Estimated by a model fitted to DFT

Compound	Space group	Case	Theory	Migration barrier [eV]
3C-SiC	F-43m, #216	Au–vacancy pair moving on the Si sublattice, +1 charge state	ML-estimated r2SCAN	4.67